Machine-learning estimates, not calculations

We ran surrogate r2SCAN+rVV10 on Ga(010) on CaMoO4(001) (scheelite structure) (remark: this method failed a lab check: a work of adhesion's change between two substrates) and found that its work of separation W_sep is 0.52 J/m2.

We ran surrogate r2SCAN+rVV10 on Mo5Si3 (101) [I4/mcm] grown on Mo2C (010) [Pbcn] and found that its work of separation W_sep is 5.07 J/m2.

We ran surrogate r2SCAN+rVV10 on Sn (100) [I41/amd] grown on CuAlS2 (101) [I-42d] (remark: this method failed a lab check: work of separation) and found that its work of separation W_sep is 0.53 J/m2.

When I23 Bi12GeO20(100) on Pnna GeAsSe(001) is calculated with surrogate r2SCAN+rVV10, the work of separation W_sep is 0.32 J/m2.